Surrogate-model predictions

## sapphire (aluminum(III) oxide), H(i)–As(O)
ML-predicted HSE06 results
binding energy E_b for neutral defects (positive = bound): 4.35 eV

## fluorite calcium difluoride, O(F)–Lu(Ca)
ML-HSE06 results
remark: shallow levels aren't counted
(2+/+) level relative to the valence band maximum: 1.6 eV

## ordered zinc-blende GaInAs2 [P-4m2, no. 115], F–vacancy pair moving on the As sublattice, q=+3
estimated r2SCAN results
migration barrier: 2.21 eV

## bixbyite diindium trioxide [Ia-3, no. 206], Y(In)–Ti(In)
ML-predicted HSE06 results
binding energy E_b for Fermi energy at mid-gap (positive = bound): 0.1 eV

## zinc-blende ZnS [F-43m], Ti on Zn's site next to a vacancy of S
surrogate HSE06 results
binding energy E_b for Fermi energy at the conduction band edge (positive = bound): 1.11 eV

## diamond cubic elemental silicon [Fd-3m, no. 227], Cl(i)–Al(Si)
ML-estimated HSE06 results
binding energy E_b for Fermi energy at mid-gap (positive = bound): 1 eV

## 4H-carborundum [P63mc, no. 186], Cu(i)–Va(C)
surrogate HSE06 results
binding energy E_b for Fermi energy at the valence band edge (positive = bound): 0.27 eV

## argutite (germanium(IV) oxide), Zr(Ge)–Be(Ge)
estimated HSE06 results
remark: shallow levels aren't counted
(+/0) level relative to the valence band maximum: 0.26 eV

## wurtzite aluminium nitride [P63mc, no. 186], In(Al)–As(N)
estimated HSE06 results
binding energy E_b for Fermi energy at mid-gap (positive = bound): -0.07 eV

## monoclinic indium gallium zinc oxide [P2/m, no. 10], Zn(Ga)–Be(Zn), an ordered alloy
estimated HSE06 results
remark: shallow levels aren't counted
(+/0) level relative to the valence band maximum: 0.31 eV

## ferroelectric orthorhombic hafnium(IV) oxide, Sc(Hf)–N(O)
ML-HSE06 results
remark: shallow levels aren't counted
(4+/3+) level relative to the valence band maximum: 1.22 eV

## alpha-quartz silicon(IV) oxide, O(i)–C(O)
estimated HSE06 results
remark: shallow levels aren't counted
(2+/+) level relative to the valence band maximum: 1.81 eV

## rutile TiO2 [P42/mnm], K on Ti's site next to interstitial C
ML-predicted HSE06 results
binding energy E_b for (K(Ti)-C(i))⁺ from K(Ti)³⁻ + C(i)⁴⁺ (positive = bound): 1.17 eV

## cubic BAs [F-43m], Mg on B's site next to a vacancy of As
estimated HSE06 results
binding energy E_b for (Mg(B)-Va(As))⁰ from Mg(B)⁻ + Va(As)⁺ (positive = bound): 2.26 eV

## tetragonal strontium titanium trioxide [I4/mcm, no. 140], Sc(Ti)–B(Ti)
estimated HSE06 results
binding energy E_b for (B(Ti)-Sc(Ti))⁰ from B(Ti)⁺ + Sc(Ti)⁻ (positive = bound): 0.28 eV

## wurtzite GaN [P63mc], O on N's site next to interstitial Ga
ML-predicted HSE06 results
binding energy E_b for (O(N)-Ga(i))⁴⁺ from O(N)⁺ + Ga(i)³⁺ (positive = bound): -1.9 eV

## A-lanthanum sesquioxide, Zr(La)–Ti(La)
ML-HSE06 results
binding energy E_b for (Ti(La)-Zr(La))⁻ from Ti(La)⁻ + Zr(La)⁰ (positive = bound): 0.32 eV

## β-gallium sesquioxide [C2/m, no. 12], Te–vacancy pair moving on the O sublattice, q=+2
ML-estimated HSE06 results
migration barrier: 2.76 eV

## zinc-blende aluminium arsenide [F-43m, no. 216], C–vacancy pair moving on the Al sublattice, q=-2
ML-estimated r2SCAN results
migration barrier: 2.81 eV

## fluorite-type cobalt disilicide [Fm-3m, no. 225], Sb–vacancy pair moving on the Co sublattice
ML-predicted r2SCAN results
migration barrier: 2.89 eV

## rutile SnO2 [P42/mnm], P on O's site next to Ti on Sn's site
ML-estimated HSE06 results
binding energy E_b for neutral defects (positive = bound): 0.35 eV

## wurtzite BeO [P63mc], Te on O's site next to Ti on Be's site
ML-HSE06 results
binding energy E_b for (Te(O)-Ti(Be))²⁻ from Te(O)⁰ + Ti(Be)²⁻ (positive = bound): 2.1 eV

## zinc-blende SiGe [F-43m, no. 216], Mn(i)–C(i), an ordered alloy
estimated HSE06 results
binding energy E_b for (C(i)-Mn(i))⁻ from C(i)⁻ + Mn(i)⁰ (positive = bound): 1.86 eV

## MgO [Fm-3m], P on Mg's site next to interstitial vanadium (V, which isn't a vacancy)
surrogate HSE06 results
binding energy E_b for neutral defects (positive = bound): 3.45 eV